A fitted model's guesses for possibly hypothetical materials (not simulated directly).

formula; space group; system; method; remark; result
Mg2Ga2S5; P-3m1; -; ML-r2SCAN and r2SCAN+rVV10; -; ε_∞ 5.1
KNaTeBr6; P312; -; ML-r2SCAN+rVV10; -; effective mass of holes 9 m0
monoclinic lutetium niobate (22-1) on orthorhombic Sr3GeO(100); -; -; ML-r2SCAN+rVV10; this method failed a lab check; ideal work of separation (W_sep) 1.0 J m-2
orthorhombic CsCa2ReP4; Pmn21, #31; -; ML-DFT-r2SCAN; -; effective mass of holes 2.5 m0
triclinic Ni3O2F4; P-1, #2; -; ML-r2SCAN+U; -; effective mass of holes 5 m0
tetragonal Y2MoO5; P42/m, #84; Mo and Y on each other's sites, charge: 0; ML-DFT-r2SCAN; -; E_f (close antisite pair) 2.2 eV
orthorhombic EuVO3; Imma, #74; -; ML-DFT-r2SCAN; -; estimated VBM–CBM gap 0.0 eV
Y6Hf3InPd18; Imm2; -; ML-DFT-r2SCAN; -; estimated VBM–CBM gap 0.0 eV
triclinic ordered RbAl0.6Ga0.4F4; P-1, #2; -; ML-DFT-r2SCAN; without LO-TO splitting; top zone-centre optical mode 701 1/cm
Ta3WMn4; Pmmm; -; ML-DFT-r2SCAN; -; room-temperature resistivity 11 μΩ·cm
orthorhombic Sr2As2O7; Pnma, #62; -; ML-DFT-HSE06; -; estimated VBM–CBM gap 5.4 eV
Pt3Ag/a-HfO2, interfacial oxygen 2 nm⁻²; -; -; ML-DFT-r2SCAN; "a learned potential made the glass; this method failed a lab check"; effective work function 5.4 eV